# Estimates from a network trained on simulations for known or invented materials

Crystal, Symmetry, Case, Method, Mean lattice thermal conductivity with one isotope of each element at 300 K by the Boltzmann equation in r2SCAN [W/(m K)]
NbTaLi₂O₄, P6̄m2, temperature: 300, ML-r2SCAN meta-GGA, 20.2